Estimates for ideal, clean interfaces

Formula & Method & Remark & Interfacial work of separation [J/m^2] \\
\hline
P63/mmc TiSe(10-10) on R-3 Y6WO12(01-12) & ML-r2SCAN+rVV10 & this method failed a lab check: work of separation & 1.34 \\
cubic TmMg(100)/monoclinic HfSe$_3$(001) & ML-r2SCAN+rVV10 & this method failed a lab check: work of separation & 2.82 \\
cubic InSb(110)/orthorhombic RuSb$_2$(101) & ML-r2SCAN+rVV10 & - & 1.24 \\
cubic YMg(100)/rock-salt LuN(100) & ML-r2SCAN+rVV10 & this method failed a lab check: work of separation & 1.44 \\
Ru(0001) in contact with Mo$_2$N(100) & ML-r2SCAN+rVV10 & this method has passed no lab check, and failed one on pairs that react & 4.32 \\
tetragonal MoO$_2$(101)/tetragonal Ti$_5$Te$_4$(100) & ML-r2SCAN+rVV10 & - & 1.43 \\
L12 ScRh$_3$(100)/tetragonal MnIr(110) & ML-r2SCAN+rVV10 & - & 4.89 \\
orthorhombic CoB(210)/tetragonal NbPd$_3$(001) & ML-r2SCAN+rVV10 & - & 4.79 \\
Cmcm ZrSi2(010) on P4/nmm SnO(001) & ML-r2SCAN+rVV10 & this method failed a lab check: work of separation & 1.4 \\
Pnma PdSi(101) on Pmc21 AlInN2(110) [wurtzite (10-10)] & ML-r2SCAN+rVV10 & this method failed a lab check: work of separation & 2 \\
orthorhombic Nb$_2$B$_3$(010)/tetragonal CuGaSe$_2$(101) & ML-r2SCAN+rVV10 & this method failed a lab check: work of separation & 2.57 \\
P3121 BaZnO2(01-12) on F-43m GaSb(100) & ML-r2SCAN+rVV10 & - & 1.21 \\
hexagonal Tm(0001)/cubic ScB$_{12}$(111) & ML-r2SCAN+rVV10 & - & 4.94 \\
rhombohedral Sb(0001)/orthorhombic ScSi(001) & ML-r2SCAN+rVV10 & - & 0.93 \\
Fddd TiSi2(010) on F-43m CuCl(111)A & ML-r2SCAN+rVV10 & this method failed a lab check: work of separation & 0.85 \\
hexagonal Zr(0001)/tetragonal W$_2$B(001) & ML-r2SCAN+rVV10 & - & 5 \\
P-3m1 Sb2Te(0001) on P-6m2 TaN(10-11) & ML-r2SCAN+rVV10 & - & 2.52 \\
P42/mnm CoGa3(001) on Pbam PbZrO3(001) & ML-r2SCAN+rVV10 & this method failed a lab check: work of separation & 1.45 \\
P63/mmc Os(0001) on Pm-3m Pd3Sn(111) & ML-r2SCAN+rVV10 & - & 3.93 \\
Pm-3m MgAu(110) on P41212 TeO2(100) & ML-r2SCAN+rVV10 & this method failed a lab check: work of separation & 1.51 \\
cubic LuMg(111)/cubic Sc$_3$InN(100) & ML-r2SCAN+rVV10 & - & 2.13 \\
rhombohedral Bi$_2$Se$_3$(0001)/rhombohedral CdCN$_2$(01$\bar{1}$2) & ML-r2SCAN+rVV10 & - & 0.37 \\
C15 ZrW$_2$(110)/fcc Cu(100) & ML-r2SCAN+rVV10 & - & 4.19 \\
tetragonal TaP(001)/cubic CoSi$_2$(111) & ML-r2SCAN+rVV10 & - & 4.68 \\